Estimated by a model fitted to DFT

estimated HSE06 run on α-Al2O3, nearest-neighbour pair of Li substituting for Al and a single Mg atom replacing Al (remark: shallow levels aren't counted) finished: transition level above valence band (-2/-3) = 2.32 eV
estimated r2SCAN run on tetragonal ZrO2, Ge_int [0] finished: migration barrier = 1.51 eV
estimated HSE06 run on ZrSiO4 (I41/amd), I_O-F_i complex (remark: shallow levels aren't counted) finished: transition level above valence band (+1/0) = 1.44 eV
ML-estimated r2SCAN run on TiO2 (P42/mnm), +2 state of Cr in interstitial configuration, rutile finished: kinetic barrier to long-range diffusion = 1.51 eV
surrogate HSE06 run on monoclinic HfO2, Sr_Hf substitution beside substitutional Ni on the Hf sublattice finished: complex binding energy, Ni_Hf(-2) + Sr_Hf(-2) → Ni_Hf–Sr_Hf(-4) = -0.4 eV
ML-predicted HSE06 run on bixbyite Y2O3, single Fe interstitial immediately neighbouring Zn substituting for Y (remark: shallow levels aren't counted) finished: thermodynamic charge transition level (+3/+2) from the valence band = 0.22 eV
surrogate HSE06 run on α-quartz SiO2, Te on O's site next to interstitial K finished: binding energy (positive if they attract) (Te_O(0) + K_i(-1) → Te_O–K_i(-1)) = 1.39 eV
ML-estimated DFT-HSE06 run on 4H-SiC (P63mc), Cl on Si's site next to vanadium (V, which isn't a vacancy) on Si's site finished: pairing energy (positive if bound) for EF at the VBM = -0.92 eV
estimated r2SCAN run on TiN (Fm-3m), Fe migration by the vacancy mechanism, rock-salt, on N's site, paired with a vacancy of N finished: long-range migration barrier = 3.58 eV
surrogate HSE06 run on wurtzite AlN, W on Al's site next to interstitial C (remark: shallow levels aren't counted) finished: (+2/+1) level measured from the valence band maximum = 1.72 eV
surrogate HSE06 run on zinc-blende SiGe (F-43m), P_Ge-Fe_i pair, an ordered alloy finished: E_B (neutral) = 0.08 eV
ML-predicted HSE06 run on bixbyite Sc2O3, Te on the O site beside Sn in place of one Sc atom (remark: shallow levels aren't counted) finished: transition level for +3/+1 relative to the VBM = 1.51 eV
surrogate HSE06 run on HfSiO4 (I41/amd), interstitial F beside Ag in place of one Hf atom finished: fixed-charge binding energy for Ag_Hf(-2) + F_i(-1) → Ag_Hf–F_i(-3) = 0.19 eV
ML-estimated HSE06 run on Hf0.5Zr0.5O2 in hafnia's polar orthorhombic form, with Hf and Zr in alternate (001) planes, complex of Na in place of one Hf atom and a Ti atom occupying a Hf site finished: binding energy (positive if they attract) (Na_Hf(-3) + Ti_Hf(0) → Na_Hf–Ti_Hf(-3)) = 0.36 eV
surrogate HSE06 run on monoclinic Ga2O3, vacancy of Ga next to interstitial N finished: complex binding energy, v_Ga(-2) + N_i(+1) → v_Ga–N_i(-1) = 3.37 eV
ML-estimated r2SCAN run on LiTaO3, Co in interstitial configuration with charge 0, rhombohedral finished: migration barrier = 0.78 eV